Q: What does ML-r2SCAN+rVV10 give for NiHgRhSe4 (nickel mercury rhodium selenide) (Imma, No. 74)?
A: The states at the Fermi level is 0.294 per eV per atom.

Q: What does ML-DFT (r2SCAN) give for Sr3RuSb3 (strontium ruthenium antimonide) (Pm, No. 6)?
A: The states at the Fermi level is 0.401 per eV per atom.

Task: estimate the ML-DFT (r2SCAN) result for Ag2NbTi3Ta3Ge2 (P4mm, No. 99).
Answer: states at the Fermi level 0.647 per eV per atom

Q: What does ML-DFT (r2SCAN) give for PtIr2In6Al16Mg8 (Cm, No. 8)?
A: The states at the Fermi level is 0.280 per eV per atom.

Q: What does ML-DFT (r2SCAN) give for CoCu2NiAu2 (C2/m)?
A: The states at the Fermi level is 0.445 per eV per atom.

Task: estimate the ML-DFT (r2SCAN) result for intermetallic Ba2MgZn2Ag4 (R3m, No. 160).
Answer: states at the Fermi level 0.528 per eV per atom

Q: What does ML-DFT (r2SCAN) give for Zr2Ga2Ni10Sb3Rh3 (P-4m2, No. 115)?
A: The states at the Fermi level is 0.576 per eV per atom.

Task: estimate the ML-DFT (r2SCAN) result for HfSe (hafnium selenide) (Pnma, No. 62).
Answer: states at the Fermi level 0.257 per eV per atom

Q: What does ML-DFT (r2SCAN) give for TiNi2Sn3P16W2 (P2/m, No. 10)?
A: The states at the Fermi level is 0.212 per eV per atom.

Task: estimate the ML-DFT (r2SCAN) result for intermetallic Ba2Pt3Zn6 (P-62m, No. 189).
Answer: states at the Fermi level 0.368 per eV per atom

Q: What does ML-DFT (r2SCAN) give for YMnAl6Co7Hg3 (Cmmm)?
A: The states at the Fermi level is 0.359 per eV per atom.

Task: estimate the ML-DFT (r2SCAN) result for CuRu2Sb (Fm-3m).
Answer: states at the Fermi level 0.99 per eV per atom